Machine-learning estimates for materials that may not exist.

Ta2MoB2 (Cmmm, No. 65) / ML-r²SCAN / shear modulus 203 GPa
Tm2W2O7 (R3m) / ML-r²SCAN / shear modulus 94 GPa